Surrogate-model predictions

MoB₂(101̄4) [R3̄m] on a Ba₂Bi₂O₅(101̄) [P2₁/c] substrate by estimated r2SCAN+rVV10 (remark: this method failed a lab check: work of separation) => work per unit area to separate the interface into two free surfaces 1.01 J/m^2